| Compound | Space group | Case | Method | Remark | Result |
|---|---|---|---|---|---|
| YTi6Ge3 | P21212 | - | ML-r²SCAN | - | modulus of elasticity in shear 65 GPa |
| tetragonal Cr2Nb3O12W | P-42_1m | - | ML-r²SCAN and HSE06 | - | static k value 33.5 |
| glassy 49Nb2O5-38Ta2O5-13La2O3 (mol%) | - | - | ML-r²SCAN with HSE06's shift | a learned potential made the glass; this method failed a lab check | predicted Tauc-plot optical bandgap 4.35 eV |
| rhombohedral Al7Hf3Pd2 | R-3m | (01-12) surface | ML-r²SCAN | - | surface energy γ 1.79 J/m2 |
| LiHgGa3Sb4 | P-43m | - | ML-r²SCAN+rVV10 | - | formation energy from the elements -0.17 eV per atom |
| cubic Cl2Kr | I4_132 | - | ML-PBE0 | - | predicted energy band gap 4.38 eV |
| monoclinic S4Sc6Si | C2/m | (001) surface | ML-RPBE | - | DFT-RPBE OH adsorption energy -2.35 eV |
| monoclinic FePt | P2_1/m | (10-1) surface | ML-r²SCAN | - | workfunction 4.72 eV |
| CuPd(110) deposited on CaF2(110) | - | - | ML-r²SCAN+rVV10 with HSE06 band edges | - | n-type barrier height 4.78 eV |
| spinel CaCr2O4 | - | temp. 300 K | ML-r²SCAN+U | - | κ_L (isotopically pure) 18.1 W/(m K) |
| AcCl3 | P63/m | Zr on Ac's site | ML-HSE06 | further charges may be stable | (0/-1) acceptor level above the valence band 5.08 eV |
| single-layer GaSe on a TaS2 electrode | - | - | ML-r²SCAN+rVV10 | - | work of adhesion W_adh for rigid separation 0.26 J/m2 |
| orthorhombic ordered GaSb0.5As0.5 | Pmn2_1 | - | ML-r²SCAN | - | ion-clamped dielectric constant (r²SCAN) 13.8 |
| Ir3Y on amorphous ZrO2 | - | - | ML-r²SCAN | a learned potential made the glass | work of adhesion W_ad for rigid separation 3.19 J/m2 |
| orthorhombic Al4Ga2O3Te6 | Pcca | - | ML-r²SCAN | - | clamped-ion dielectric permittivity ε(∞) 6.21 |
| single-layer MoSSe (Se side down) on a Mo(100) electrode | - | - | ML-r²SCAN+rVV10 with HSE06 band edges | this method failed a lab check | n-type barrier height 0.82 eV |
| I4/mmm Rb2HgO2(001) on P-3m1 HfS2(0001) | - | - | ML-r²SCAN+rVV10 with HSE06 band edges | - | hole barrier from Rb2HgO2 into HfS2 0.84 eV |
| LaHfNbHgSb2 | P-6m2 | (10-11) surface | ML-r²SCAN | - | workfunction 3.66 eV |
| tetragonal As2BeSi | I-42d | P on the Si site (PSi) | ML-r²SCAN with HSE06 band edges | further charges may be stable | (0/-1) acceptor level above the valence band 1.63 eV |
| amorphous Al68Mg18Si14 oxide | - | - | ML-r²SCAN | a learned potential made the glass | predicted band gap (tail states included) 4.06 eV |
| orthorhombic AlMgS4Y | Imma | Y antisite on the Mg site (YMg) | ML-DD-RSH-CAM | further charges may be stable | (+1/0) donor level above the valence band 2.41 eV |
| glassy In39Ag10Se27Te24 | - | - | ML-r²SCAN with HSE06's shift | a learned potential made the glass; this method failed a lab check | predicted Tauc-plot optical bandgap 0.76 eV |
| Pu(SH)2Br | P1 | - | ML-r²SCAN+U | - | formation energy from the elements -1.11 eV per atom |
| tetragonal Cu6Ga2In | P4/mmm | - | ML-r²SCAN | - | Drude plasma frequency 7.28 eV |
| single-layer SnO on a Ga(010) electrode | - | - | ML-r²SCAN+rVV10 | - | work of adhesion W_adh for rigid separation 0.96 J/m2 |
| amorphous Mo94La6 oxynitride with 12% N | - | - | ML-r²SCAN+rVV10 | a learned potential made the glass | ρ 5.05 g/cm^3 |
| tetragonal Br5ClRb2Y | I4mm | - | ML-r²SCAN+U | - | average electron effective mass 4.0 m_e |
| orthorhombic LiNpS4Sb | Imma | - | ML-r²SCAN+rVV10 | - | K_0 47.6 GPa |
| cubic Ni | Im-3m | Ba at infinite dilution | ML-r²SCAN | - | enthalpy of dissolution of the solute from its elemental form 5.11 eV |
| hexagonal Ca3FeN3 | P6_3/m | - | ML-r²SCAN | without LO-TO splitting | ω_max(Γ) 710 cm-1 |
| monoclinic PdSi2Y2 | C2/m | - | ML-r²SCAN | - | Drude plasma frequency 2.46 eV |
| La4Pt7 | C222 | - | ML-HSE06 | - | predicted energy band gap 0.00 eV |